{"formula": "a-Si₀.₇₁B₀.₂₉O₁.₁₇₂N₀.₄₅₆", "xc": "ML-r²SCAN with HSE06's shift", "remark": "a learned potential made the glass; this method failed a lab check", "predicted optical band gap (Tauc) [eV]": 5.54}
{"formula": "a-(Al₂O₃)₀.₇₃₃(Lu₂O₃)₀.₁₇₁(SiO₂)₀.₀₉₅", "xc": "ML-r²SCAN with HSE06's shift", "remark": "a learned potential made the glass; this method failed a lab check", "predicted optical band gap (Tauc) [eV]": 5.71}
{"formula": "a-(Al₂O₃)₀.₂₁₂(HfO₂)₀.₄₁₂(GeO₂)₀.₃₀₃(SiO₂)₀.₀₇₃", "xc": "ML-r²SCAN with HSE06's shift", "remark": "a learned potential made the glass; this method failed a lab check", "predicted optical band gap (Tauc) [eV]": 5.33}
{"formula": "a-In₆Ge₄₃As₃₀Se₂₁", "xc": "ML-r²SCAN with HSE06's shift", "remark": "a learned potential made the glass; this method failed a lab check", "predicted optical band gap (Tauc) [eV]": 0.48}
{"formula": "a-(Ta₂O₅)₀.₇₀₄(MgO)₀.₂₆₁(Lu₂O₃)₀.₀₃₅", "xc": "ML-r²SCAN with HSE06's shift", "remark": "a learned potential made the glass; this method failed a lab check", "predicted optical band gap (Tauc) [eV]": 4.73}
{"formula": "a-(Al₂O₃)₀.₂₇₄(MgO)₀.₃₄₄(SiO₂)₀.₂₁₇(HfO₂)₀.₁₆₆", "xc": "ML-r²SCAN with HSE06's shift", "remark": "a learned potential made the glass; this method failed a lab check", "predicted optical band gap (Tauc) [eV]": 5.89}
{"formula": "amorphous Pb56Ga23Ta21 oxide", "xc": "ML-r²SCAN with HSE06's shift", "remark": "a learned potential made the glass; this method failed a lab check", "predicted optical band gap (Tauc) [eV]": 3.35}
{"formula": "a-(P₂O₅)₀.₄₈₁(SiO₂)₀.₃₁₁(BaO)₀.₂₀₇", "xc": "ML-r²SCAN with HSE06's shift", "remark": "a learned potential made the glass; this method failed a lab check", "predicted optical band gap (Tauc) [eV]": 7.28}
{"formula": "a-Hf₀.₆₂Sc₀.₃₈O₀.₇₂₄N₀.₇₂₄", "xc": "ML-r²SCAN with HSE06's shift", "remark": "a learned potential made the glass; this method failed a lab check", "predicted optical band gap (Tauc) [eV]": 3.22}
{"formula": "a-In₁₀Sb₇Te₅₁Se₃₂", "xc": "ML-r²SCAN with HSE06's shift", "remark": "a learned potential made the glass; this method failed a lab check", "predicted optical band gap (Tauc) [eV]": 0.70}
{"formula": "a-Ge₁₁Te₇₇Se₁₂", "xc": "ML-r²SCAN with HSE06's shift", "remark": "a learned potential made the glass; this method failed a lab check", "predicted optical band gap (Tauc) [eV]": 0.63}
{"formula": "a-Sn₆₃As₂₀Te₁₇", "xc": "ML-r²SCAN with HSE06's shift", "remark": "a learned potential made the glass; this method failed a lab check", "predicted optical band gap (Tauc) [eV]": 0.27}
{"formula": "amorphous Al46Hf37Fe9Zn8 oxynitride with 26% N", "xc": "ML-r²SCAN with HSE06's shift", "remark": "a learned potential made the glass; this method failed a lab check", "predicted optical band gap (Tauc) [eV]": 3.83}
{"formula": "a-(SiO₂)₀.₅₈₉(K₂O)₀.₂₂₇(GeO₂)₀.₁₈₄", "xc": "ML-r²SCAN with HSE06's shift", "remark": "a learned potential made the glass; this method failed a lab check", "predicted optical band gap (Tauc) [eV]": 5.31}
{"formula": "a-(TeO₂)₀.₆₄(HfO₂)₀.₃₆", "xc": "ML-r²SCAN with HSE06's shift", "remark": "a learned potential made the glass; this method failed a lab check", "predicted optical band gap (Tauc) [eV]": 3.77}
{"formula": "a-(SiO₂)₀.₈₈₉(Li₂O)₀.₁₁₁", "xc": "ML-r²SCAN with HSE06's shift", "remark": "a learned potential made the glass; this method failed a lab check", "predicted optical band gap (Tauc) [eV]": 7.22}